Surrogate-model predictions

tetragonal ZrO<sub>2</sub> (001)/hexagonal BN (0001); ML-r²SCAN+rVV10; work of separation: 0.33 J/m²
rhombohedral PtTe (0001)/tetragonal Ti<sub>2</sub>N (111); ML-r²SCAN+rVV10; work of separation: 2.22 J/m²
hexagonal BaAgSb (11-20)/orthorhombic ZnO<sub>2</sub>H<sub>2</sub> (010); ML-r²SCAN+rVV10; work of separation: 1.26 J/m²
I41/a SrWO4(001) on P-4m2 Ga2AsP(001) [zincblende (100)]; ML-r²SCAN+rVV10; work of separation: 0.95 J/m²
tetragonal RuO<sub>2</sub> (110)/cubic ZnTe (110); ML-r²SCAN+rVV10 (remark: this method failed a lab check: work of separation); work of separation: 0.68 J/m²
cubic VIr<sub>3</sub> (111)/hexagonal Mg (0001); ML-r²SCAN+rVV10; work of separation: 3.28 J/m²
rhombohedral CuAlO<sub>2</sub> (01-12)/cubic GaP (110); ML-r²SCAN+rVV10; work of separation: 0.43 J/m²
cubic YbIn (111)/rhombohedral Ti<sub>2</sub>O<sub>3</sub> (11-20); ML-r²SCAN+rVV10; work of separation: 1.73 J/m²
trigonal TiSe<sub>2</sub> (0001)/cubic V<sub>3</sub>Sn (111); ML-r²SCAN+rVV10; work of separation: 2.03 J/m²
P3121 BaZnO2(01-12) on P-4m2 AlInAs2(100) [zincblende (110)]; ML-r²SCAN+rVV10; work of separation: 1.44 J/m²
tetragonal IrO<sub>2</sub> (100)/cubic HoNiSb (110); ML-r²SCAN+rVV10 (remark: this method failed a lab check: work of separation); work of separation: 3.43 J/m²
hexagonal CoSn (10-10)/cubic VN (100); ML-r²SCAN+rVV10; work of separation: 1.83 J/m²